Estimated by a model fitted to DFT

Compound, Symmetry, Case, Theory, Migration barrier [eV]
GaN, P63mc, "Ag migration by the interstitial mechanism, wurtzite, charge +2", estimated HSE06, 0.95
aluminium arsenide, F-43m, "V_As-mediated C_As diffusion, zinc-blende, q = 0", ML-r²SCAN, 2.61
YOF, R-3m, "C migration by the interstitial mechanism, rhombohedral, charge 0", ML-estimated r²SCAN, 1.64
InP, F-43m, "Se migration by the interstitial mechanism, zinc-blende, charge +2", ML-predicted r²SCAN, 1.21
zirconium oxide, P2₁/c, "interstitial iron (Feᵢ) diffusion, monoclinic, q = +2", ML-r²SCAN, 3.03
calcium difluoride, Fm-3m, "V_F-mediated I_F diffusion, fluorite-type, q = +1", surrogate r²SCAN, 2.23
tin(II) oxide, P4/nmm, "interstitial tantalum (Taᵢ) diffusion, tetragonal, q = +1", ML-estimated r²SCAN, 1
hafnium dioxide, P2₁/c, "V_Hf-mediated P_Hf diffusion, monoclinic, q = -3", ML-r²SCAN, 4.98
dicopper oxide, Pn-3m, "interstitial hafnium (Hfᵢ) diffusion, cuprite, q = +4", ML-predicted r²SCAN, 1.07
TiO2, I41/amd, "P migration by the vacancy mechanism, anatase, on O's site, paired with a vacancy of O, charge +1", ML-estimated r²SCAN, 2.1
yttrium(III) oxide, Ia-3, "V_Y-mediated Cu_Y diffusion, bixbyite, q = -5", surrogate r²SCAN, 2.14
GaP, F-43m, "Na migration by the interstitial mechanism, zinc-blende, charge +1", ML-estimated HSE06, 1.04
lanthanum(III) oxide, P-3m1, "interstitial nickel (Niᵢ) diffusion, hexagonal, q = +1", ML-predicted r²SCAN, 0.67
zinc monoxide, P6₃mc, "V_Zn-mediated La_Zn diffusion, wurtzite, q = -1", ML-estimated HSE06, 1.61
carbon, Fd-3m, "interstitial palladium (Pdᵢ) diffusion, diamond-cubic, q = +1", ML-r²SCAN, 2.42
indium sesquioxide, Ia-3, "interstitial tellurium (Teᵢ) diffusion, bixbyite, q = +6", ML-estimated r²SCAN, 2.18